These calculated values have been blurred a little, so none is exact.

For reference, the approximate r2SCAN shift in band alignment of germanium with respect to Si₀.₂₅Ge₀.₇₅ for the Ge/Si₀.₂₅Ge₀.₇₅(001) heterojunction with an interfacial Ge or Si atom replaced by Pb (sheet concentration of 0.79×10¹⁴ atoms/cm²) (remark: the alloy is an ordered stand-in) is -0.01 eV.
For As in place of N at the interface of In0.25Ga0.75N on GaN(0001) (2.85×10¹⁴ per cm²), the change in band lineup (In₀.₂₅Ga₀.₇₅N minus GaN) expected from approximate HSE06 is -0.2 eV.
If approximate r2SCAN is used for aluminum sitting on gallium or indium sites where the In₀.₅Ga₀.₅P layer meets the underlying GaAs(001) (sheet concentration of 1.56×10¹⁴ atoms/cm²), the resulting change in band lineup (In₀.₅Ga₀.₅P minus GaAs) is about 0.0 eV.
The change in band lineup (Al₀.₅Ga₀.₅As minus GaAs) that approximate HSE06 assigns to boron sitting on aluminum or gallium sites where the Al₀.₅Ga₀.₅As layer meets the underlying GaAs(001) (sheet concentration of 1.56×10¹⁴ atoms/cm²) is about 0.01 eV.
The approximate HSE06 data give the change in band lineup (InAs minus GaSb) for Al in place of Ga at the interface of InAs on GaSb(001) (1.33×10¹⁴ per cm²) as about 0.0 eV.
If approximate r2SCAN is used for Sb in place of As at the interface of In0.25Ga0.75As on GaAs(001) (1.56×10¹⁴ per cm²), the resulting change in band lineup (In₀.₂₅Ga₀.₇₅As minus GaAs) is 0.00 eV.
